Gd4ZrPt5 (P4/mmm) | ML-r²SCAN | imaginary part of the interband dielectric function at 2 eV 12.1
LaPtSb (P63/mmc) | ML-r²SCAN | imaginary part of the interband dielectric function at 2 eV 14.6
Al1 Ga1 Sc3 (Cmcm) | ML-r²SCAN | imaginary part of the interband dielectric function at 2 eV 21.4
Ce2 P4 Rh5 (Fmmm) | ML-r²SCAN | imaginary part of the interband dielectric function at 2 eV 18.4
PuNb2Te6PbO (I4/mmm) | ML-r²SCAN+rVV10 | imaginary part of the interband dielectric function at 2 eV 12.9
Hf2 La3 Sc2 (C2/m) | ML-r²SCAN | imaginary part of the interband dielectric function at 2 eV 23.4
Mn1 Nb5 (P4/mmm) | ML-r²SCAN | imaginary part of the interband dielectric function at 2 eV 24.9
Co1 In3 Sr4 (Pmm2) | ML-r²SCAN | imaginary part of the interband dielectric function at 2 eV 12.8
Ir1 La3 O4 (P4/mmm) | ML-r²SCAN | imaginary part of the interband dielectric function at 2 eV 2.50
Pt12ZnY3 (P4/mmm) | ML-r²SCAN | imaginary part of the interband dielectric function at 2 eV 24.8
Sn5 Sr1 Zn1 (Cmc2_1) | ML-r²SCAN | imaginary part of the interband dielectric function at 2 eV 26.7
In1 Nb12 Sb3 (I4mm) | ML-r²SCAN | imaginary part of the interband dielectric function at 2 eV 26.4
ScMgCo2 (P21/m) | ML-r²SCAN | imaginary part of the interband dielectric function at 2 eV 20.7
B4 Mg1 Rh3 (P6_3/m) | ML-r²SCAN | imaginary part of the interband dielectric function at 2 eV 19.0
In3Si3Al (P63/m) | ML-r²SCAN | imaginary part of the interband dielectric function at 2 eV 27.3
Tm4NbC4 (I4/m) | ML-r²SCAN | imaginary part of the interband dielectric function at 2 eV 13.7